| formula | space group | case | theory | remark | result |
|---|---|---|---|---|---|
| BaSr2Pd2 | P4/mbm | - | ML-r2SCAN meta-GGA | - | estimated band gap 0.00 eV |
| BiGa2LaO6 | Cmc21 | - | ML-r2SCAN meta-GGA | without LO-TO splitting | highest zone-center phonon 704 cm-1 |
| Cu(001) on ZrC(001) (rock salt structure) | - | - | ML-r2SCAN+rVV10 | this method failed a lab check | work of separation 2.47 J/m² |
| Ga2O6ScV | I-42m | - | ML-r2SCAN+U | - | electron effective mass 5.2 m_e |
| Co(10-11) (P63/mmc)/ZrCoBi(100) (F-43m) junction | - | - | ML-r2SCAN+rVV10 | this method failed a lab check | work of separation 3.14 J/m² |
| film of Os(0001) on Hf-terminated SrHfO3(010) (orthorhombic perovskite structure) | - | - | ML-r2SCAN+rVV10 with HSE06 band edges | - | electron barrier 2.73 eV |
| amorphous SiO2/HfO2 with an oxide layer of 75% Pm and 25% Nb | - | - | ML-r2SCAN meta-GGA | a learned potential made the glass; this method failed a lab check; the HfO2 is largely crystalline | threshold shift -0.404 V |
| BaSrC2O6 | P21/m | Cu on Sr's site, in the growth that favours it most | ML-r2SCAN with HSE06 band edges | further charges may be stable | formation energy with Fermi level in mid gap 0.99 eV |
| (010) Ca2F4LiLu2NaO8Pb2 surface | Fdd2 | - | ML-r2SCAN meta-GGA | - | surface energy 0.75 J/m2 |
| Bi3CaO7 | C2221 | - | ML-r2SCAN meta-GGA | - | formation energy -1.46 eV/atom |
| (101) Ge6Sc5 surface | Cmmm | - | ML-r2SCAN meta-GGA | - | work function 4.12 eV |
| HfO2/largely disordered TaY interface, with 4.5 interfacial O atoms per nm² | - | - | ML-r2SCAN meta-GGA | a learned potential made the glass; this method failed a lab check | effective work function 3.40 eV |
| CaGa9Sn5 | P3 | - | ML-r2SCAN meta-GGA | - | formation energy -0.04 eV/atom |
| Os in Ni at 900 K | - | - | ML-r2SCAN meta-GGA | - | free energy of segregation to grain boundaries -0.15 eV |
| BaP2O6 | P-31m | at 300 K | ML-r2SCAN meta-GGA | - | isotopically pure lattice thermal conductivity 10.0 W/(m K) |
| Ga7In2Mg2 | P-1 | - | ML-r2SCAN meta-GGA | - | formation energy 0.02 eV/atom |